Crystal; Theory; Remark; Result
In0.0625Al0.9375As0.3125Sb0.6875/In0.75Al0.25As0.1875P0.8125 heterostructure, pseudomorphic on AlAs0.125Sb0.875(110); ML-HSE06 + SOC; this method failed a lab check; conduction-band edge of In0.75Al0.25As0.1875P0.8125 above that of In0.0625Al0.9375As0.3125Sb0.6875 -0.9 eV
Zn0.6875Cd0.3125Se/Zn0.5625Cd0.4375Se0.75Te0.25 heterostructure, pseudomorphic on Zn0.375Cd0.625Se(001); ML-HSE06 + SOC; this method failed a lab check; conduction-band edge of Zn0.5625Cd0.4375Se0.75Te0.25 above that of Zn0.6875Cd0.3125Se 0.0 eV
Si0.34375Ge0.65625/Si0.875Sn0.125 heterostructure, pseudomorphic on Si0.5Ge0.5(110); ML-HSE06 + SOC; this method failed a lab check; conduction-band edge of Si0.875Sn0.125 above that of Si0.34375Ge0.65625 -0.3 eV
Hg0.625Cd0.375S/In0.6875Al0.3125As heterostructure, pseudomorphic on InP(001); ML-HSE06 + SOC; this method failed a lab check; conduction-band edge of In0.6875Al0.3125As above that of Hg0.625Cd0.375S 0.8 eV
In0.625Al0.375As/Al0.25Ga0.75As0.625Sb0.375 heterostructure, pseudomorphic on InAs(110); ML-HSE06 + SOC; this method failed a lab check; conduction-band edge of Al0.25Ga0.75As0.625Sb0.375 above that of In0.625Al0.375As 0.1 eV
GaAs0.375Sb0.625/Zn0.125Mg0.875S on InSb(001); ML-HSE06 + SOC; this method failed a lab check; conduction-band edge of Zn0.125Mg0.875S above that of GaAs0.375Sb0.625 0.7 eV
In0.25Ga0.75As/In0.125Al0.875As0.6875P0.3125 heterostructure, pseudomorphic on GaAs(110); ML-HSE06 + SOC; this method failed a lab check; conduction-band edge of In0.125Al0.875As0.6875P0.3125 above that of In0.25Ga0.75As 0.3 eV
In0.25Ga0.75As/In0.125Al0.75Ga0.125As0.75Sb0.25 heterostructure, pseudomorphic on GaAs(001); ML-HSE06 + SOC; this method failed a lab check; conduction-band edge of In0.125Al0.75Ga0.125As0.75Sb0.25 above that of In0.25Ga0.75As 0.4 eV